Surrogate-model predictions

ferroelectric orthorhombic HfO2, complex of Nb replacing Hf and Sn replacing Hf (NbHf–SnHf); ML-estimated HSE06 (remark: shallow levels aren't counted); (3-/2-) thermodynamic transition level above the valence band edge 4.8 eV